A fitted model's guesses (not first-principles results)

Compound; Theory; Specific interface energy γi [J m⁻²]
TiS on SiGe(001); ML-r2SCAN; 1.2
Sn contact on 3C-SiC (110); ML-r2SCAN; 2.0
PtSi contact on 4H-SiC (0001); ML-r2SCAN; 1.3
V3Si on InAlAs2(110); ML-r2SCAN; 1.1
LaPd5 on BAs(001); ML-r2SCAN; 0.0
Ti2Pd on InAs(001); ML-r2SCAN; 0.0
TaRh3 contact on BP (001); ML-r2SCAN; 1.3
La2Sn5 contact on AlGaN2 (0001); ML-r2SCAN; 0.9
NiSi contact on Ge (110); ML-r2SCAN; 1.2
Zr2Rh contact on β-Ga2O3 (010); ML-r2SCAN; -2.7
TiAl3 contact on GaAs (110); ML-r2SCAN; 1.0
ErAu2 on Si(001); ML-r2SCAN; 0.7
CoAl on InAlP2(110); ML-r2SCAN; 1.3
Tl contact on 3C-SiC (110); ML-r2SCAN; 2.5
MoNi3 contact on GaN (0001); ML-r2SCAN; 2.1
Au2Bi contact on H-terminated diamond (110); ML-r2SCAN; -0.5
MoN contact on Si (001), with segregated Zn; ML-r2SCAN; -2.5
HfOs on AlGaN2(0001); ML-r2SCAN; 1.7
MoAl5 on diamond(110); ML-r2SCAN; 3.5
NiSi2 contact on β-Ga2O3 (010); ML-r2SCAN; 0.8
Nb2Se3 contact on ZnO (000-1); ML-r2SCAN; 0.3
TaRu contact on 4H-SiC (0001); ML-r2SCAN; 1.2
Rh2Si contact on CdTe (110); ML-r2SCAN; 1.1
AuGa2 on ZnSe(110); ML-r2SCAN; 0.6
Nb3Au on GaSb(110); ML-r2SCAN; 0.7
WNi4 contact on Ge (111); ML-r2SCAN; 0.3
MoNi3 contact on ZnS (110); ML-r2SCAN; 1.4
HfSi contact on CdZnTe2 (110); ML-r2SCAN; 1.0
Lu5Si3 contact on ZnO (10-10); ML-r2SCAN; -4.6
SrSi contact on c-BN (001); ML-r2SCAN; 3.6
LaCu2 on AlGaSb2(110); ML-r2SCAN; -0.9
ZrPd3 contact on Si (111), with segregated B; ML-r2SCAN; 0.8